Rough figures, taken from calculations and perturbed at random.

Our approximate DFT (r2SCAN) estimate of the dopant energy at the interface relative to that in bulk GaAs for substitutional Sb on the As site at the AlAs/GaAs(001) interface (0.78×10¹⁴ cm⁻²) is -0.01 eV.
For substitutional Zn on Ge or Si sites at the Ge/Si(110) interface (1.59×10¹⁴ cm⁻²), we find the approximate DFT (r2SCAN) energy on the substitutional site in the first atomic layer of Ge relative to the main interface site to be 0.17 eV.
In approximate hybrid DFT (HSE06), the (+1/0) charge transition level above the VBM associated with a carbon–magnesium defect pair (CB–MgB) in h-BN is 1.11 eV.
Within approximate DFT (r2SCAN), the migration barrier in all three dimensions for Ti migration by the vacancy mechanism in Au (Fm-3m, fcc, on Au's site, paired with a vacancy of Au) comes to about 1.27 eV.
Applied to As substituting for Si in plane 3 (site 4, 4 Si neighbors) at the a-Ti0.50Si0.50/Si interface, sample 14, approximate r²SCAN (Ansatz, on VASP's structure) gives the ΔE_seg (bulk reference) as -0.78 eV.
Approximate DFT (r2SCAN) predicts the dopant energy at the interface relative to that in bulk Si0.75Ge0.25 for Pb substituting for Ge or Si at the Si0.75Ge0.25/Si(110) heterointerface (1.19×10¹⁴ cm⁻²) (remark: the alloy is an ordered stand-in) to be 0.0 eV.
Approximate DFT (r2SCAN) | Mo on In's site next to interstitial H in bixbyite In2O3 (Ia-3) | E_bind for Mo_{In}[+3] + H_{i}[+1] ⇌ (Mo_{In}-H_{i})[+4] (energy released on pairing) | about -1.5 eV
Within the approximate r²SCAN with HSE06 band edges approximation, the Schottky barrier to the conduction band for a Zr contact on InAs(110) (remark: this method failed a lab check: a barrier's change between two contacts on one III–V crystal; this method failed a lab check: a barrier's change between two nitrides or other such compounds on Si or Ge) takes the value about -0.36 eV.
Here the energy change on moving the impurity from the main interface site to the As site in the first atomic layer of Al0.25Ga0.75As for substitutional O on the As site at the Al0.25Ga0.75As/GaAs(001) interface (1.56×10¹⁴ cm⁻²) is given by approximate DFT (r2SCAN) as about -0.01 eV.
At the approximate hybrid DFT (HSE06) level, the metastable (−2/−3) charge transition level below the CBM for Zr on Hf's site next to a vacancy of Hf in HfO2 (Pca21) (remark: Zr_Hf–v_Hf can rearrange into a lower defect) is about 3.96 eV.
Within approximate hybrid DFT (HSE06), the E_bind for C_{O}[+6] + La_{Al}[0] ⇌ (C_{O}-La_{Al})[+6] (energy released on pairing) for a carbon–lanthanum defect pair (CO–LaAl) in α-Al2O3 (remark: C_O–La_Al(+6) may not be converged; the host may rearrange around C_O–La_Al(+6); C_O(+6) may not be converged) comes to 2.18 eV.
Q: What is the approximate PBE0 E_bind for C_{O}[+1] + C_{O}[+3] ⇌ (C_{O}-C_{O})[+4] (energy released on pairing) for a carbon–carbon defect pair (CO–CO) in baddeleyite (ZrO2) (remark: a level of C_O–C_O may be missing)? A: 4.8 eV.
According to approximate hybrid DFT (HSE06), the E_bind for neutral pair from neutral constituents (energy released on pairing) for S on P's site next to Sn on In's site in zinc-blende InP (F-43m) equals -0.42 eV.
